Estimated by a model fitted to DFT

1. Sr2Ru3O10(10-1)/CdF2(110) junction: ML-predicted r2SCAN+rVV10 (remark: this method failed a lab check: work of separation) work of separation per unit area 1.2 J m⁻²
2. MgAg(100)/LiPb(01-12) junction: ML-predicted r2SCAN+rVV10 work of separation per unit area 1.3 J m⁻²